Estimates, from a fitted model

Table. ML-estimated ionization energy [electron-volts].
MgI1.5Cl0.5 7.34
Eu5Cd2Sb5Cl 3.64
Pnma Te0.05Sn0.95I2 5.58
InCl3 8.96